At the ML-DFT-r2SCAN level, TiTa₂ (No. 69) shows an ε″(633 nm) of 11.7. According to ML-DFT-r2SCAN, ZrVRh₆ (No. 123) has an ε″(633 nm) of 45.2. According to ML-DFT-r2SCAN, La₃PtGe₃ (No. 44) has an ε″(633 nm) of 16.0. At the ML-DFT-r2SCAN level, SrCu₂Si (No. 194) shows an ε″(633 nm) of 11.6. According to ML-DFT-r2SCAN, As₂PtMg (No. 123) has an ε″(633 nm) of 15.9. At the ML-DFT-r2SCAN level, Cu₅Zn (No. 123) shows an ε″(633 nm) of 3.7. At the ML-DFT-r2SCAN level, CaAuZn (No. 62) shows an ε″(633 nm) of 15.3. According to ML-DFT-r2SCAN, Ba5Sr15Zn11Cu28Ge21 (Amm2) has an ε″(633 nm) of 15.8. According to ML-DFT-r2SCAN, Nb₅Pd (No. 65) has an ε″(633 nm) of 29.4. According to ML-DFT-r2SCAN, Ti₄Sc₂N₅ (No. 12) has an ε″(633 nm) of 15.6. At the ML-DFT-r2SCAN level, AgPd₂Se₄ (No. 227) shows an ε″(633 nm) of 19.4. According to ML-DFT-r2SCAN, Mg₄RhAu₅ (No. 123) has an ε″(633 nm) of 16.5. At the ML-DFT-r2SCAN level, YNiPd (No. 182) shows an ε″(633 nm) of 23.7. According to ML-DFT-r2SCAN, Sm₃NiSi₂ (No. 62) has an ε″(633 nm) of 17.7. According to ML-DFT-r2SCAN, P4InC3 (P63/mmc) has an ε″(633 nm) of 5.9. According to ML-DFT-r2SCAN, Zr₄Ir₂Sm (No. 166) has an ε″(633 nm) of 17.5.